Predictions of a model fitted to DFT for known or invented materials (not first-principles results):

Formula & Space group & Method & Effective mass of the hole polaron [mₑ] \\
\hline
ZnCu2GeO4 & C2/m & ML-r²SCAN & 5.0 \\
Heusler TiRu2Si & - & ML-r²SCAN & 0.234 \\